# Approximate values from a learned model for real and hypothetical materials (not simulated directly)

Q: What does ML-r²SCAN+U give for rhombohedral La3ErO6 in #148 (remark: without LO-TO splitting)?
A: The top optical phonon is 569 cm⁻¹.

Task: estimate the ML-r2SCAN meta-GGA result for InGaFeAg2 in P-3m1 (remark: without LO-TO splitting).
Answer: top optical phonon 233 cm⁻¹

Task: estimate the ML-r2SCAN meta-GGA result for monoclinic Nd2O2Te in #8 (remark: without LO-TO splitting).
Answer: top optical phonon 457 cm⁻¹

Q: What does ML-PBE0 give for tetragonal Ba5Tm2Zr14O36 in #89 (remark: without LO-TO splitting)?
A: The top optical phonon is 800 cm⁻¹.

Task: estimate the ML-r2SCAN meta-GGA result for monoclinic Fe5B2Pd in #5 (remark: without LO-TO splitting).
Answer: top optical phonon 641 cm⁻¹

Q: What does ML-r2SCAN meta-GGA give for Pb2As2O7 in C2/m (remark: without LO-TO splitting)?
A: The top optical phonon is 870 cm⁻¹.

Q: What does ML-r2SCAN meta-GGA give for monoclinic Ta2P4O15 in #4 (remark: without LO-TO splitting)?
A: The top optical phonon is 1321 cm⁻¹.

Q: What does ML-r2SCAN meta-GGA give for hexagonal AgBi2AlO5 in #187 (remark: without LO-TO splitting)?
A: The top optical phonon is 702 cm⁻¹.

Task: estimate the ML-r2SCAN meta-GGA result for tetragonal BaSr7YIn7Pt40 in #81 (remark: without LO-TO splitting).
Answer: top optical phonon 224 cm⁻¹

Q: What does ML-r2SCAN meta-GGA give for hexagonal MnCu6Al in #187 (remark: without LO-TO splitting)?
A: The top optical phonon is 292 cm⁻¹.

Task: estimate the ML-r²SCAN+U result for Cu2Ni2O5 in P-3m1 (remark: without LO-TO splitting).
Answer: top optical phonon 642 cm⁻¹

Q: What does ML-r²SCAN+rVV10 give for orthorhombic KAlP2S6 in #43 (remark: without LO-TO splitting)?
A: The top optical phonon is 629 cm⁻¹.

Task: estimate the ML-r2SCAN meta-GGA result for tetragonal BaNd2PtO5 in #127 (remark: without LO-TO splitting).
Answer: top optical phonon 727 cm⁻¹

Task: estimate the ML-r²SCAN+U result for triclinic Nd2Y3Ti2Ge3O19 in #2 (remark: without LO-TO splitting).
Answer: top optical phonon 870 cm⁻¹

Q: What does ML-r²SCAN+U give for MnSc2HfO6 in R3 (remark: without LO-TO splitting)?
A: The top optical phonon is 668 cm⁻¹.

Q: What does ML-r2SCAN meta-GGA give for orthorhombic K2Cd2(SO4)3 in #19 (remark: without LO-TO splitting)?
A: The top optical phonon is 1231 cm⁻¹.

Task: estimate the ML-r2SCAN meta-GGA result for CrAgInF6 in P42nm (remark: without LO-TO splitting).
Answer: top optical phonon 548 cm⁻¹

Q: What does ML-r²SCAN+rVV10 give for monoclinic Ca12YGe3SbTe18 in #4 (remark: without LO-TO splitting)?
A: The top optical phonon is 227 cm⁻¹.

Task: estimate the ML-r2SCAN meta-GGA result for rhombohedral MgMnSc4S8 in #160 (remark: without LO-TO splitting).
Answer: top optical phonon 378 cm⁻¹

Q: What does ML-r²SCAN+rVV10 give for orthorhombic YCoSn in #62 (remark: without LO-TO splitting)?
A: The top optical phonon is 223 cm⁻¹.

Q: What does ML-r²SCAN+rVV10 give for orthorhombic Ba3Bi2O in #55 (remark: without LO-TO splitting)?
A: The top optical phonon is 301 cm⁻¹.

Task: estimate the ML-r2SCAN meta-GGA result for tetragonal Hf3GeO8 in #121 (remark: without LO-TO splitting).
Answer: top optical phonon 771 cm⁻¹

Q: What does ML-r2SCAN meta-GGA give for Cs4Bi2O5 in P21/m (remark: without LO-TO splitting)?
A: The top optical phonon is 635 cm⁻¹.

Q: What does ML-r²SCAN+U give for monoclinic FeF4 in #14 (remark: without LO-TO splitting)?
A: The top optical phonon is 749 cm⁻¹.

Task: estimate the ML-r²SCANh result for triclinic Ag9AlS6 in #1 (remark: without LO-TO splitting).
Answer: top optical phonon 424 cm⁻¹

Task: estimate the ML-r2SCAN meta-GGA result for orthorhombic SrZr5O11 in #63 (remark: without LO-TO splitting).
Answer: top optical phonon 804 cm⁻¹

Task: estimate the ML-r2SCAN meta-GGA result for cubic Ag3Mg in #221 (remark: without LO-TO splitting).
Answer: top optical phonon 214 cm⁻¹

Q: What does ML-r2SCAN meta-GGA give for Ca2GeO4 in Pnma (remark: without LO-TO splitting)?
A: The top optical phonon is 777 cm⁻¹.

Q: What does ML-r2SCAN meta-GGA give for hexagonal LiCl in #194 (remark: without LO-TO splitting)?
A: The top optical phonon is 329 cm⁻¹.

Task: estimate the ML-HSE06+D3 result for orthorhombic MgCdSeS in #33 (remark: without LO-TO splitting).
Answer: top optical phonon 338 cm⁻¹

Q: What does ML-r²SCAN+U give for Ca2ZrMoO6 in P21/c (remark: without LO-TO splitting)?
A: The top optical phonon is 776 cm⁻¹.

Task: estimate the ML-r2SCAN meta-GGA result for SrMoN3 in P1 (remark: without LO-TO splitting).
Answer: top optical phonon 983 cm⁻¹